glassy magnesium silicon aluminum oxide (Si/(Mg+Si+Al) = 0.28, Al/(Mg+Si+Al) = 0.17) by an ML model of a learned potential -> density ρ 2.77 g/cm3
amorphous Sb oxynitride with 23% N by an ML model of a learned potential -> density ρ 5.05 g/cm3